Properties predicted by machine learning.

ML-r2SCAN gives Ni₂In₃/BeTe(001) an interface energy per unit area of 0.8 J m⁻².

ML-r2SCAN and HSE06 predicts that MgNb₆O₁₆ (Cm) has a static dielectric constant ε_0 of 36.

ML-r2SCAN+rVV10 with HSE06 band edges gives the enargite-type Cu₃PSe₄(010)/hexagonal LiO(0001) heterointerface a valence-band edge of Cu₃PSe₄ above that of LiO of 0.1 eV.

ML-r2SCAN predicts that Sc₂AlInO₆ (Cmc2₁) (remark: without LO-TO splitting) has a highest-frequency Γ mode without LO–TO splitting of 790 1/cm.

ML-r2SCAN with hybrid band edges predicts that amorphous P₀.₅Si₀.₅O₀.₇N₀.₇/Si (remark: a learned potential made the glass; this method failed a lab check) has an electron barrier height of 2.9 eV.

ML-r2SCAN gives the (102) surface of Sr₂Sc₂(La₂O₅)(LaO₃)₂ (P1̄) (from the bulk band edges) an ionization potential of 4.7 eV.

ML-HSE06 predicts that the (001) surface of AgAl₂O₄ (P2/m) (from the bulk band edges) has an ionization potential of 5.8 eV.

ML-r2SCAN gives SrTlPbF5 (I41/a) a hole mass of 4 m0.

ML-r2SCAN+rVV10 with HSE06 band edges predicts that the tetragonal GeO₂(110)/orthorhombic AgCu₂PS₄(010) heterointerface has a valence-band edge of GeO₂ above that of AgCu₂PS₄ of -2.9 eV.

ML-r2SCAN+rVV10 with HSE06 band edges gives Se_As in Ba₅As₄ (Cmce) (remark: further charges may be stable) a (+/0) CTL above the VBM of 0.8 eV.

ML-r2SCAN predicts that Sc₃Mg₂Cu₂ (Cmmm) has a compression modulus of 62 GPa.

ML-GW (G0W0@r2SCAN) gives SrCd₂O₃ (Cmcm) a predicted band gap of 2.1 eV.

ML-r2SCAN+rVV10 on a learned potential's paths gives C migration by the interstitial mechanism in YC3N5 (P21/m) (path: the easiest) a migration barrier E_m of 0.9 eV.

ML-r2SCAN gives the (100) surface of YCoZn₁₁ (C2/m) a surface energy per unit area of 1.3 J m⁻².

ML-r2SCAN with HSE06 band edges predicts that As_Cd in RbTiCdAs₂ (Cmme) (at the chemical potential limit most favorable to the defect) (remark: further charges may be stable) has a formation energy ΔE_f with the Fermi level at the center of the bandgap of 1.2 eV.

ML-r2SCAN+U gives La₂MnVO₇ (Imma) a hole mass of 1.6 m0.

ML-r2SCAN+rVV10 gives the (331̄) surface of C₁₂H₁₃ClO (Cc) (from the bulk band edges) an ionization potential of 5.6 eV.

ML-r2SCAN+rVV10 gives Fm-3m NaBr(100) on Pm-3m SrHg(100) (remark: this method failed a lab check) a work of separation of 0.5 J m⁻².

ML-r2SCAN gives Co₂GeTe₂S₂ (Fd3̄m) a predicted band gap of 0.0 eV.

ML-r2SCAN predicts that the (100) surface of KMg₃Zn₆Ga₄Pt₆ (P2₁/m) has an E_vac − E_F of 2.8 eV.

ML-r2SCAN+rVV10 predicts that P213 FeSi(110) on P63/mmc WSe2(0001) (remark: this method failed a lab check) has a work of separation of 0.6 J m⁻².

ML-r2SCAN+rVV10 gives amorphous Ge67Ti33 oxide (remark: a learned potential made the glass) a mass density of 3.7 g/cm³.

ML-r2SCAN+rVV10 predicts that BaIn₄As₄S (Cm) has a G of 25 GPa.

ML-r2SCAN gives glassy Co₀.₆B₀.₂₂Ni₀.₁₄Ta₀.₀₄ (remark: a learned potential made the glass) a mass density of 9.0 g/cm³.

ML-r2SCAN+rVV10 with HSE06 band edges gives bct In(101) on top of hexagonal perovskite Ba₅Nb₄O₁₅(0001) (remark: this method failed a lab check) an electron injection barrier of 0.5 eV.

ML-r2SCAN+rVV10 gives amorphous Co86Hf14 oxynitride with 93% N (remark: a learned potential made the glass) an energy of formation ΔE_f of -0.2 eV atom⁻¹.

ML-r2SCAN+rVV10 with HSE06 band edges predicts that the Bi(0001)–1L-α-In₂Se₃ (tetrahedral In down) interface (remark: this method failed a lab check) has an electron injection barrier of 0.3 eV.

ML-r2SCAN gives a crystalline W₃TiC₄/amorphous Al₂O₃ gate stack (remark: a learned potential made the glass; this method failed a lab check) an effective work function (EWF) of 4.2 eV.

ML-r2SCAN+rVV10 with HSE06 band edges gives the trigonal Ge₂Sb₂Te₅(0001)/cubic GaP(100) heterointerface a valence-band edge of Ge₂Sb₂Te₅ above that of GaP of 0.0 eV.

ML-r2SCAN+rVV10 predicts that Ga(010)/rock salt-type LiF(001) (remark: this method failed a lab check) has a work of separation of 0.2 J m⁻².

ML-r2SCAN predicts that VPt₂/InAlP₂(001) has an interface energy per unit area of 0.5 J m⁻².

ML-r2SCAN predicts that LaYZr₄N₆ (P3m1) has a ΔE_f of -1.9 eV atom⁻¹.